ML estimates for materials that may not exist.

Q: What does ML-HSE06+D3 give for monoclinic Bi₆SeO₁₂ (P2₁, no. 4)?
A: The heat of formation is -1.06 eV/atom.